None of the values below was calculated or measured; each is a machine-learned estimate of what the named method would yield. Some random noise has been added.

The surrogate HSE06 result for the total cluster binding energy of a vacancy decorated with one Sn and three B on adjacent substitutional sites in Ge (remark: all defects neutral) is about 0.8 eV.
Question: For an overlayer of TiN(001) on TaN-ended ε-Fe2N-type Ta2N(11-21) with 8.8e14 atoms/cm² of F at the buried interface (remark: not checked against measurements), what is the work of separation (relaxed separated slabs minus the joined interface, per unit area, with the impurity on its preferred side) in surrogate r2SCAN? Answer: 0.6 J/m².
For a film of Al(001) on Mg-ended cubic perovskite-type KMgF3(001) with O at a coverage of 2/3 ML at the interface (remark: not checked against measurements), surrogate r2SCAN gives the impurity-modified work of separation as about 0.7 J/m2.
The relaxed work of separation (impurity left on the energetically preferred surface) that surrogate r2SCAN+rVV10 assigns to the Ta(110)/HfC(001) (rock salt structure) junction incorporating 10.3 atoms of N per square nanometre (remark: this method has passed no lab check, and failed one on pairs that react) is 2.0 J/m².
Surrogate HSE06 pair binding strength (energy by which the neutral pair lies below its separate neutral constituents) for Sb occupying one Ge site paired with one Ru atom in place of a host Si atom at nearest-neighbour distance in SiGe, ordered as zinc blende (the real alloy is random): about 1.5 eV.
When the nearest-neighbour pair of Ta at a site normally held by Ti and one Ti atom in an interstitial position in rutile TiO2 is treated with surrogate HSE06, the pair binding strength (energy by which the neutral pair lies below its separate neutral constituents) is -0.41 eV.
For a system consisting of a complex of the B interstitial and one Sc atom in an interstitial position at nearest-neighbour separation in Si, the surrogate HSE06 neutral binding energy (referenced to the two isolated neutral defects, positive if pairing is favoured) is 2.1 eV.
Note on Se occupying one Si site in the interfacial region of Zr5Ge3/Si(001) (remark: an idealized interface): minimum segregation energy (interface minus semiconductor interior, at the most favourable site) with surrogate r2SCAN is -3.4 eV.
Surrogate HSE06 | the defect in silicon made by adding the W_i defect to a complex of one vacancy and four Se on adjoining lattice sites | sequential binding energy (energy with which the preformed neutral cluster holds one further neutral interstitial) | 0.2 eV
For an extra vanadium atom between lattice sites at the buried interface of Y-covered Si(001) (remark: an idealized interface), the surrogate r2SCAN interfacial dopant segregation energy is about -1.2 eV.
This section concerns Ti at an interstitial site placed at the amorphous In0.9P0.1O1.6-on-Si(001) interface (remark: an idealized interface; a learned potential made the glass), whose dopant segregation energy in surrogate r2SCAN is about -2.1 eV.
The surrogate HSE06 number for the overall cluster binding energy (all species neutral, positive when more stable than the fully separated parts) of the dopant-decorated vacancy MgAl3V in Si (Fd-3m) is about 5.2 eV.
